These calculated values have been blurred a little, so none is exact.

Within approximate PBE0, the (0/2-) level relative to the valence band maximum for Sn on Hf's site next to interstitial O in monoclinic HfO2 (P21/c) comes to 2.72 eV.
When a substitutional aluminum impurity at the silicon site paired with a substitutional boron impurity at the silicon site in alpha-quartz SiO₂ (remark: the host may rearrange around Al_Si–B_Si(0)) is treated with approximate r2SCAN meta-GGA, the (0/1-) level relative to the valence band maximum is 0.98 eV.
The short answer is that the approximate HSE06 hybrid DFT (0/1-) level relative to the valence band maximum for a substitutional lithium impurity at the zinc site in InGaZnO₄ (P2/m, monoclinic, an ordered alloy) is 1.2 eV.
The short answer is that the approximate HSE06 hybrid DFT (1-/2-) level relative to the valence band maximum for a substitutional gallium impurity at the aluminum site paired with an aluminum-site vacancy in θ-Al₂O₃ (C2/m, monoclinic) is about 1.6 eV.
Approximate PBE0 (3+/2+) level relative to the valence band maximum for a substitutional arsenic impurity at the nitrogen site in wurtzite AlN (P6₃mc, hexagonal) (remark: As_N can rearrange into a lower defect): about 1.29 eV.
When a substitutional fluorine impurity at the carbon site paired with a substitutional titanium impurity at the silicon site in 4H-SiC is treated with approximate HSE06 hybrid DFT, the (0/1-) level relative to the valence band maximum is about 2.98 eV.
In this work, the (0/1-) level relative to the valence band maximum for a substitutional carbon impurity at the oxygen site paired with a substitutional yttrium impurity at the hafnium site in ferroelectric orthorhombic HfO₂ at the approximate r2SCAN meta-GGA level is about 2.45 eV.
Going by approximate PBE0, the (0/2-) level relative to the valence band maximum for Al on Ga's site next to a vacancy of In in InGaZnO4 (P2/m, an ordered alloy) (remark: the host may rearrange around Al_Ga–v_In(0); Al_Ga–v_In(-2) can rearrange into a lower defect; Al_Ga–v_In can rearrange into a lower defect) should be 2.0 eV.
Estimated (1+/0) level relative to the valence band maximum for a substitutional germanium impurity at the aluminum site paired with a substitutional magnesium impurity at the aluminum site in wurtzite AlN (P6₃mc, hexagonal) (approximate HSE06 hybrid DFT): 0.29 eV.
Here the (1+/0) level relative to the valence band maximum for a substitutional copper impurity at the zinc site paired with a substitutional sulfur impurity at the oxygen site in B4 ZnO (remark: Cu_Zn–S_O can rearrange into a lower defect) is given by approximate HSE06 hybrid DFT as 0.6 eV.
What does approximate HSE06 hybrid DFT give for the (2+/1+) level relative to the valence band maximum of C on O's site next to Zn on Al's site in α-Al2O3 (R-3c)? 3.0 eV.
The approximate r2SCAN meta-GGA result for the (4+/3+) level relative to the valence band maximum of a substitutional scandium impurity at the silicon site paired with silicon on the carbon site in 4H-SiC (remark: Sc_Si–Si_C(+4) may not be converged) is -0.1 eV.
As for a substitutional fluorine impurity at the oxygen site paired with silicon on the hafnium site in HfSiO₄ (I4₁/amd, tetragonal), the (0/1-) level relative to the valence band maximum with approximate HSE06 hybrid DFT comes out at about 4.6 eV.
